Estimates, from a fitted model

# ML-estimated specific resistance [microhm-centimetres]; ML-estimated bulk modulus B [GPa]; ML-estimated Young's modulus [GPa]; ML-estimated atomic volume Ω [Å³]
Rh3N2, 71, 251, 216, 10.87
Co3 Fe1 N1, 93, 200, 203, 10.41
Ni4 Rh1, 10.7, 196, 225, 11.55
C5 Hf2 In2 Lu2 Sc2, 57, 135, 225, 15.39
Be2 Er1, 44.8, 86, 134, 15.11
CeP2Rh3, 102, 154, 199, 15.80
Ca3Sn13Ru4, 175, 82, 104, 22.4
Zr2C0.96In0.04Se, 61, 161, 225, 16.43
Be3 Ga2, 18.8, 102, 154, 11.76
MoPd2Sn, 50.1, 168, 133, 16.06
Ca1 Ir1 Zn1, 41.7, 99, 105, 19.26
Cs1 Os2 Sb2, 181, 45.9, 63, 27.1
Fe2 Si2 Sm1, 98, 121, 186, 15.71
CeSnPt3, 113, 128, 134, 19.50
SrCu2, 12.2, 48.9, 53, 21.4
SmRhAl, 71, 99, 90, 19.56